A fitted model's guesses

Nb2Te2O11 (P21/c) / ML-HSE06 / estimated energy band gap 3.59 eV
Ra6Np2Cu3MoO18 (P-1, triclinic), pair of O_Mo and Mo_O antisite defects, charge: 0 / ML-r2SCAN / formation energy of a close antisite pair 8.21 eV